Estimated by a model fitted to DFT

surrogate HSE06 run on wurtzite AlN, Te_N-Oᵢ associate finished: binding energy (positive if they attract) (Fermi level at the conduction band's bottom) = 1.4 eV